Machine-learning estimates, not calculations

1. bcc Cr (100) on a hexagonal MoP (10$\bar{1}$0) substrate: surrogate r²SCAN+rVV10 W$_{sep}$ 3.7 J/m2
2. Al3Sc(111) on SiO2(101) (α-cristobalite structure): surrogate r²SCAN+rVV10 (remark: this method failed a lab check: a work of adhesion's change between two substrates) W$_{sep}$ 0.3 J/m2